# Machine-learning estimates for materials that may not exist (not first-principles results)

1. Hf3C2 (Fddd), (0 1 1) surface plane: ML-GGA-PBEsol surface energy σ 2.57 J/m2
2. Y2C contact to Ge(110): ML-r2SCAN with HSE06 band edges (remark: this method failed a lab check) electron injection barrier 0.54 eV
3. Ca2WCrC3 (Cm): ML-r²SCAN plasma energy 2.25 eV
4. Sc3AlCu9Ge7 (Cmm2): ML-r²SCAN shear modulus 58 GPa
5. W(110) on SnO2(100) (rutile structure): ML-r2SCAN+rVV10 (remark: this method failed a lab check) ideal work of separation (W_sep) 3.65 J/m2
6. Li2CaAl4O8 (Pnma): ML-r²SCAN mean κ_lat at 300 K with no phonon–isotope scattering (r2SCAN phonon BTE) 5.8 W/(m K)
7. ordered Sr0.5Ca0.5O (Pnma): ML-r2SCAN+rVV10 shear modulus 55 GPa
8. arsenic-selenium-sulfur glass (24 at.% As, 20 at.% Se and 56 at.% S): ML-r2SCAN with HSE06's shift (remark: a learned potential made the glass; this method failed a lab check) predicted E_Tauc 1.96 eV
9. LiNd3PaTa3O15 (I-4): ML-DD-r2SCANH (remark: 4f levels left out) predicted bandgap 6.05 eV
10. Rb6Si2O7 (P6_3mc), V_Rb defect, under the most favorable growth conditions for the defect: ML-r2SCAN with HSE06 band edges (remark: further charges may be stable) midgap formation energy -0.14 eV
11. Sr in Ag at 600 K: ML-r²SCAN Gibbs energy of GB segregation -0.90 eV
12. LiAlGe4O10 (P2/c): ML-r²SCAN high-frequency dielectric constant ε∞ 3.24
13. fcc Cu(111) contact to orthorhombic FeSe2(101): ML-r2SCAN+rVV10 with HSE06 band edges (remark: this method failed a lab check) electron injection barrier 1.07 eV
14. Al3AsTeO2 (Cm): ML-r2SCAN+rVV10 electron band mass 0.33 mₑ
15. Ca2Mg3Zn4 (Cmce), (0 1 0) surface plane: ML-r²SCAN WF 3.33 eV
16. Si20.5La17.5O51.5N10.5 glass: an ML model of a learned potential volumetric mass density 4.58 g/cm³